Surrogate-model predictions

Calculations on Pm-3m MgPd(110) on I41md NbAs(001) with surrogate r2SCAN+rVV10 yield an ideal work of separation (W_sep) of 3.05 J m⁻².
With surrogate r2SCAN+rVV10, we obtain for I4/mmm Nd2O2Te(103) on R-3m KDyS2(10-14) an ideal work of separation (W_sep) of 0.99 J m⁻².
With surrogate r2SCAN+rVV10, we obtain for Na2Se(111) [Fm-3m] on top of InAs(111)A [F-43m] an ideal work of separation (W_sep) of 0.53 J m⁻².
Calculations on P63/mmc Na3Sb(0001) on P-3m1 Li2CeP2(0001) with surrogate r2SCAN+rVV10 yield an ideal work of separation (W_sep) of 0.49 J m⁻².
Calculations on TiO(20-1) [C2/m] on top of Mo2N(101) [I41/amd] with surrogate r2SCAN+rVV10 yield an ideal work of separation (W_sep) of 3.06 J m⁻².
With surrogate r2SCAN+rVV10, we obtain for Im-3m Ir3Ge7(100) on P63/mmc AuSn(10-10) an ideal work of separation (W_sep) of 1.51 J m⁻².
With surrogate r2SCAN+rVV10, we obtain for Ti3AlC(110) [Pm-3m] on top of Nb3Ge(110) [Pm-3n] an ideal work of separation (W_sep) of 5.29 J m⁻².
Calculations on YPt3(100) [Pm-3m] on top of Mo3B2(110) [P4/mbm] with surrogate r2SCAN+rVV10 yield an ideal work of separation (W_sep) of 5.24 J m⁻².